Neural-network predictions for real and hypothetical materials (not first-principles results):

Ga8MnMo (#221), neutral V_{Ga}, Ga-rich by ML-r²SCAN => formation energy 1.68 eV
Bi2In3Sn2 (#71), neutral V_{Sn}, Sn-rich by ML-r2SCAN+rVV10 => formation energy 0.26 eV
Al2FeNTi3 (#227), neutral V_{Al}, Al-rich by ML-r²SCAN => formation energy 2.91 eV
Ho3N4Sc (#109), neutral V_{N}, N-rich by ML-r²SCAN => formation energy 2.89 eV
Li32Pt17 (P-4m2), neutral Pt vacancy, Pt-rich by ML-r²SCAN => formation energy 0.41 eV
BaSc2F8 (C2/m), neutral F vacancy, F-rich by ML-r²SCAN => formation energy 6.15 eV
BiBe2N2 (I4/mmm), neutral Be vacancy, Be-rich by ML-r²SCAN => formation energy 3.43 eV
Cr3Ga2O12 (#60), neutral V_{O}, O-rich by ML-r²SCAN => formation energy 3.06 eV
HgS3Zn2 (#9), neutral V_{S}, S-rich by ML-HSE => formation energy 2.10 eV
ZnSi (Cmcm), neutral Zn vacancy, Zn-rich by ML-r²SCAN => formation energy 0.50 eV
ZnB3As4 (P4/mmm), neutral Zn vacancy, Zn-rich by ML-r²SCAN => formation energy 0.83 eV
AlCo12Pd2Si9 (#3), neutral V_{Si}, Si-rich by ML-r²SCAN => formation energy 1.81 eV
FeO11P3Si (#167), neutral V_{Si}, Si-rich by ML-r²SCAN => formation energy 14.19 eV
Ir2Pd3Ti3 (#189), neutral V_{Pd}, Pd-rich by ML-r²SCAN => formation energy 1.92 eV
In5ScTi4 (#216), neutral V_{In}, In-rich by ML-r²SCAN => formation energy 1.91 eV
CuSSbTe (#62), neutral V_{S}, S-rich by ML-r2SCAN+rVV10 => formation energy 2.04 eV
GePbS2 (#26), neutral V_{S}, S-rich by ML-r2SCAN+rVV10 => formation energy 2.24 eV
AgLa2Zn3 (#25), neutral V_{Zn}, Zn-rich by ML-r²SCAN => formation energy 1.04 eV
Mg2SnO4 (P4122), neutral O vacancy, O-rich by ML-r²SCAN => formation energy 5.00 eV
Au5Cu2Ga (#139), neutral V_{Cu}, Cu-rich by ML-r2SCAN+rVV10 => formation energy 0.24 eV
ZnCd2S3 (Cc), neutral S vacancy, S-rich by ML-r2SCAN+rVV10 => formation energy 3.06 eV
AlGe3N5 (#4), neutral V_{N}, N-rich by ML-r²SCAN => formation energy 2.64 eV
Ge2Mg2Sr (#139), neutral V_{Ge}, Ge-rich by ML-r²SCAN => formation energy 1.45 eV
AsBi6Cu4In4O23 (#58), neutral V_{In}, In-rich by ML-r²SCAN => formation energy 6.05 eV
TlOF (R-3m), neutral O vacancy, O-rich by ML-r²SCAN => formation energy 1.46 eV
GaHfS (#71), neutral V_{Hf}, Hf-rich by ML-r2SCAN+rVV10 => formation energy 3.02 eV
Au3Co (#221), neutral V_{Au}, Au-rich by ML-r²SCAN => formation energy 0.61 eV
orthorhombic LaO4Ta, neutral V_{Ta}, Ta-rich by ML-r²SCAN => formation energy 15.42 eV
C6KNb12O6 (#162), neutral V_{O}, O-rich by ML-r²SCAN => formation energy 4.88 eV
GaSSe4Y6 (#12), neutral V_{Ga}, Ga-rich by ML-r2SCAN+rVV10 => formation energy 2.50 eV
Gd3Hg2Li (#65), neutral V_{Gd}, Gd-rich by ML-r²SCAN => formation energy 1.45 eV
Ba3Ga10O20Pd (#12), neutral V_{Pd}, Pd-rich by ML-r²SCAN => formation energy 6.47 eV